Surrogate-model predictions

diamond cubic Si (Fd-3m), Ag on Si's site next to a vacancy of Si; ML-HSE06; binding energy of the pair in charge state +1: 3.01 eV
cubic BN, Na on B's site next to W on B's site; ML-predicted HSE06; binding energy (positive if they attract) (Na_B(-1) + W_B(+3) → Na_B–W_B(+2)): 2.81 eV